Surrogate-model predictions

Compound; Space group; Case; Theory; Binding energy of the complex formed via B_Hf(-3) + Sc_Hf(-1) → B_Hf–Sc_Hf(-4) [eV]
HfO2; Pca21; B_Hf substitutional defect directly beside substitutional Sc on the Hf site; ML-estimated HSE06; -0.23